Neural-network predictions for possibly hypothetical materials (not first-principles results):

Compound; Space group; Method; Im ε_inter at ħω = 1.5 eV
tetragonal Pr2Mg2Rh4B; I4/mmm; ML-r²SCAN; 20